Estimated by a model fitted to DFT

Compound, Method, Remark, Work of separation [J/m²]
Ta5Si3 (110) [I4/mcm] grown on Fe (110) [Im-3m], estimated r2SCAN+rVV10, -, 4.4
HfSi (210) [Pnma] grown on ZrSi (010) [Cmcm], estimated r2SCAN+rVV10, -, 2.9
Fm-3m Ca(111) on Pm-3m ErMg(111), estimated r2SCAN+rVV10, -, 1.5
Zr3Si (110) [P42/n] grown on BaO2 (001) [I4/mmm], estimated r2SCAN+rVV10, this method failed a lab check: work of separation, 7.4
Fd-3m ZnGa2O4(111) on I4/m Ba2CaWO6(101), estimated r2SCAN+rVV10, -, 3
Rh (110) [Fm-3m] grown on CaCl2 (110) [Pnnm], estimated r2SCAN+rVV10, this method failed a lab check: work of separation, 0.7
R-3m PdCoO2(0001) on I-42d AgInSe2(101), estimated r2SCAN+rVV10, this method failed a lab check: work of separation, 2.5
Pnma Pd3B(001) on R-3m Y2C(10-14), estimated r2SCAN+rVV10, -, 2.9
SrN2O6 (110) [Pa-3] grown on Rb2Se (110) [Fm-3m], estimated r2SCAN+rVV10, -, 0.5
V (110) [Im-3m] grown on BN (100) [F-43m], estimated r2SCAN+rVV10, this method failed a lab check: work of separation, 5.1
TiTe2 (0001) [P-3m1] grown on NaF (100) [Fm-3m], estimated r2SCAN+rVV10, this method failed a lab check: work of separation, 0.2
Nb2B3 (010) [Cmcm] grown on CoGa3 (100) [P42/mnm], estimated r2SCAN+rVV10, -, 3.7
Cmcm CaAg(010) on P-421m BaTe3(101), estimated r2SCAN+rVV10, this method failed a lab check: work of separation, 2.1
R-3m RbHoO2(0001) on F-43m BAs(111)A, estimated r2SCAN+rVV10, -, 0.4
Nb4N5 (100) [I4/m] grown on KAs (001) [P212121], estimated r2SCAN+rVV10, this method failed a lab check: work of separation, 0.7
BaZnOS (011) [Cmcm] grown on As2Te3 (001) [C2/m], estimated r2SCAN+rVV10, -, 0.5